Cu2AlTi3CaS5 (space group P-62m) / ML-r²SCAN / B/G ratio 1.8
Zr3Ti3MnSb2 (space group P-62m) / ML-r²SCAN / B/G ratio 1.8
Sn2Zr9Al (space group P4/mmm) / ML-r²SCAN / B/G ratio 2.0
Cr5GaO8 (space group F-43m) / ML-r²SCAN / B/G ratio 2.4
Ni2Mg5Sc4 (space group P2/m) / ML-r²SCAN / B/G ratio 2.5
Ag3Mg5 (space group P6/mmm) / ML-r²SCAN / B/G ratio 1.9
Fe3HfB (space group Pm-3m) / ML-r²SCAN / B/G ratio 1.7
BiGaNi2Hf2 (space group I-42d) / ML-r²SCAN / B/G ratio 1.7
LaPd2Au3 (space group P6/mmm) / ML-r²SCAN / B/G ratio 2.9
Ag2K2GeS4 (space group P-3m1) / ML-r²SCAN / B/G ratio 2.4
Ru2Fe3Sr (space group P6/mmm) / ML-r²SCAN / B/G ratio 2.5
Ni2Sc7S2 (space group F222) / ML-r²SCAN / B/G ratio 2.2
In2MgLa3 (space group P4/mmm) / ML-r²SCAN / B/G ratio 2.0
Ni2Mo2O5Cl2 (space group P-4) / ML-r²SCAN / B/G ratio 2.1
Rh3MnTi2 (space group R-3m) / ML-r²SCAN / B/G ratio 2.4
Au6PdCr (space group P4/mmm) / ML-r²SCAN / B/G ratio 5.7